A fitted model's guesses.

[an ML model of the study of a defect (r²SCAN, against HSE06's band edges)] Ba4In6O13 in Iba2, F_i defect (remark: further charges may be stable): energy of formation of the defect with the Fermi energy at the gap centre, in the growth limit that favours it = 1.02 eV
[ML-HSE06 + SOC] In0.5Ga0.5As0.4375Sb0.5625/In0.8125Ga0.1875As0.875Sb0.125 on InAs(001) (remark: this method failed a lab check): CBO (In0.8125Ga0.1875As0.875Sb0.125 − In0.5Ga0.5As0.4375Sb0.5625) = -0.40 eV
[ML-r2SCAN] PuPd3 in Pm-3m, (211) surface: workfunction = 3.75 eV
[ML-r²SCAN with HSE06 band edges] HfH2/Ge(111) metal-semiconductor junction (remark: this method failed a lab check): n-SBH = 0.49 eV
[ML-HSE06 + SOC] GaAs–Al0.125In0.875As heterointerface on GaAs(110) (remark: this method failed a lab check): CBO (In0.875Al0.125As − GaAs) = -0.37 eV
[ML-r²SCAN+rVV10] P4/mcc TaTe4(100) on R-3m GeSb2Te4(0001) (remark: this method failed a lab check): work of separation per unit area = 0.27 J/m^2
[ML-r²SCAN+rVV10] Ge2ON2(110) on FeNi(101) (remark: this method failed a lab check): work of separation per unit area = 2.70 J/m^2
[ML-HSE06 + SOC] InAs/In0.375Al0.625As0.6875P0.3125 on In0.4375Al0.5625As(110) (remark: this method failed a lab check): VBO (InAs − In0.375Al0.625As0.6875P0.3125) = 0.61 eV
[ML-r2SCAN] Al14GaMg(001) surface in Amm2: surface energy per unit area = 0.83 J/m^2
[ML-HSE06] LaTe3Y in Cmcm, Br_Te defect (remark: further charges may be stable): (1+/0) CTL above the VBM = 0.51 eV
[ML-HSE06 + SOC] GaAs0.125Sb0.875/Al0.75Ga0.25As0.9375Sb0.0625 on AlAs0.25Sb0.75(001) (remark: this method failed a lab check): VBO (GaAs0.125Sb0.875 − Al0.75Ga0.25As0.9375Sb0.0625) = 0.64 eV
[ML-r²SCAN+rVV10] glassy As–Sb–Se (44 at.% As, 17 at.% Sb and 39 at.% Se) (remark: a learned potential made the glass): Young's modulus = 19.6 GPa
[ML-r²SCAN+rVV10] GeNbO8SmZr in P1 (remark: 4f levels left out): estimated E_gap = 3.72 eV
[an ML model of a learned potential] amorphous Si93La7 oxynitride with 17% N: density = 2.70 g cm⁻³
[ML-r2SCAN] crystalline Ta3TiN4/amorphous ZrO2 interface (remark: a learned potential made the glass; this method failed a lab check): effective gate work function φm,eff = 3.97 eV
[ML-HSE06] Ba5CN4F2 in Amm2, (100) surface, from the bulk band edges: valence band maximum below the vacuum level = 2.31 eV
[ML-r²SCAN+rVV10 with HSE06 band edges] CuZn(110) on MgF2(101) (rutile structure): n-SBH = 3.25 eV
[ML-r²SCAN+rVV10] Pt(111)/HfN(001) interface (remark: this method failed a lab check): interface separation energy = 4.50 J/m^2
[an ML model of the study of adsorption in HSE06 (starting from r²SCAN's structures)] Sc2Ir5InRu2 in P4/mbm, (100) surface: Ead of H using HSE06 = -1.03 eV
[ML-HSE06] F10Ni3Ra2 in C2/m: optical permittivity ε_opt = 2.50
[ML-r2SCAN] CaCuPtRu in P21: heat of formation = -0.32 eV per atom
[ML-r²SCAN+rVV10] monolayer ZrS2 supported on TiN(100): unrelaxed work of separation W_sep = 1.13 J/m^2
[ML-r²SCAN with HSE06 band edges] KCaSiO3(OH) in Amm2, N on O's site (remark: further charges may be stable): (0/1-) CTL above the VBM = 2.55 eV
[ML-r²SCAN+rVV10] PaSe6Tl2Y2 in C2/m: κL (avg., isotopically pure, 300 K, r2SCAN-BTE) = 1.21 W/m-K